Estimated by a model fitted to DFT

monoclinic HfO2, Mg atom occupying a Hf site next to an O_i interstitial
functional: ML-predicted HSE06
remark: shallow levels aren't counted
+1/0 transition level relative to the CBM (downward): 4.86 eV